Learned estimates of DFT results (not calculations):

Calculations on Na2AmIO6 in R-3 (at 300 K) with ML-r²SCAN yield a lattice thermal conductivity κ$_{pure}$ of isotopically pure material of 2.6 W/mK. Calculations on Ba$_{2}$Si in Pnma (for T = 300 K) with ML-r²SCAN yield a lattice thermal conductivity κ$_{pure}$ of isotopically pure material of 1.0 W/mK. With ML-r²SCAN, we obtain for AgGaTeSe in I212121 (temperature: 300) a r2SCAN-BTE orientationally averaged lattice thermal conductivity at 300 K in the isotopically pure limit of 0.7 W/mK. With ML-r²SCAN, we obtain for Rb4PbGe2S6 in C2/m (at 300 K) a lattice thermal conductivity κ$_{pure}$ of isotopically pure material of 0.5 W/mK. Calculations on CdTaH7 in P21/m (at 300 K) with ML-r²SCAN yield a lattice thermal conductivity κ$_{pure}$ of isotopically pure material of 2.4 W/mK. Calculations on ordered Rb$_{0.5}$K$_{0.5}$O in Cmcm (for T = 300 K) with ML-r²SCAN yield a lattice thermal conductivity κ$_{pure}$ of isotopically pure material of 1.9 W/mK. Calculations on Cu3Sc5In2S10 in P3m1 (at 300 K) with ML-r2SCAN+rVV10 yield a lattice thermal conductivity κ$_{pure}$ of isotopically pure material of 1.3 W/mK. With ML-r2SCAN+rVV10, we obtain for Rb$_{2}$CrSe$_{2}$ in Ibam (for T = 300 K) a lattice thermal conductivity κ$_{pure}$ of isotopically pure material of 1.1 W/mK. With ML-r²SCAN, we obtain for HoInGeO5 in P21 (at 300 K) a lattice thermal conductivity κ$_{pure}$ of isotopically pure material of 4 W/mK. With ML-r²SCAN, we obtain for BeB$_{2}$S$_{4}$ in P2$_{1}$ (for T = 300 K) a lattice thermal conductivity κ$_{pure}$ of isotopically pure material of 39 W/mK. With ML-r²SCAN, we obtain for Ba6Ra2In8Se15O5 in P21 a r2SCAN-BTE orientationally averaged lattice thermal conductivity at 300 K in the isotopically pure limit of 0.5 W/mK. Calculations on Cd$_{3}$SnBr$_{8}$ in R-3m (for T = 300 K) with ML-r2SCAN+rVV10 yield a lattice thermal conductivity κ$_{pure}$ of isotopically pure material of 1.0 W/mK. With ML-r²SCAN, we obtain for K$_{2}$ZnSiSe$_{4}$ in C2/c (temperature: 300) a r2SCAN-BTE orientationally averaged lattice thermal conductivity at 300 K in the isotopically pure limit of 0.4 W/mK. With ML-r2SCAN+rVV10, we obtain for HgBe$_{3}$S$_{4}$ in P-43m (temperature: 300) a r2SCAN-BTE orientationally averaged lattice thermal conductivity at 300 K in the isotopically pure limit of 10 W/mK. Calculations on HfF4 in P21/c (at 300 K) with ML-r²SCAN yield a lattice thermal conductivity κ$_{pure}$ of isotopically pure material of 4 W/mK. With ML-r2SCAN+rVV10, we obtain for Ba$_{5}$CaS$_{6}$ in C2/m (for T = 300 K) a lattice thermal conductivity κ$_{pure}$ of isotopically pure material of 4 W/mK. Calculations on AlSnSbTe in P-1 (at 300 K) with ML-r2SCAN+rVV10 yield a lattice thermal conductivity κ$_{pure}$ of isotopically pure material of 4 W/mK. Calculations on Nd2TcRuO7 in P-421m with ML-r²SCAN yield a r2SCAN-BTE orientationally averaged lattice thermal conductivity at 300 K in the isotopically pure limit of 4 W/mK. Calculations on Gd$_{12}$Ta$_{2}$Bi$_{12}$O$_{41}$ in P2$_{1}$/c with ML-r²SCAN yield a r2SCAN-BTE orientationally averaged lattice thermal conductivity at 300 K in the isotopically pure limit of 1.6 W/mK. With ML-r²SCAN, we obtain for Gd2ScGaO6 in Imm2 (at 300 K) a lattice thermal conductivity κ$_{pure}$ of isotopically pure material of 6 W/mK. With ML-r²SCAN, we obtain for Ca2NbMoN5 in Cmc21 (at 300 K) a lattice thermal conductivity κ$_{pure}$ of isotopically pure material of 4 W/mK. Calculations on Na$_{3}$In$_{3}$SnS$_{8}$ in R-3m with ML-r2SCAN+rVV10 yield a r2SCAN-BTE orientationally averaged lattice thermal conductivity at 300 K in the isotopically pure limit of 2.5 W/mK. Calculations on GeSiSe$_{3}$ in R-3 (for T = 300 K) with ML-r2SCAN+rVV10 yield a lattice thermal conductivity κ$_{pure}$ of isotopically pure material of 2.2 W/mK. With ML-r²SCAN, we obtain for BaAu$_{2}$SnS$_{4}$ in C222$_{1}$ a r2SCAN-BTE orientationally averaged lattice thermal conductivity at 300 K in the isotopically pure limit of 1.1 W/mK.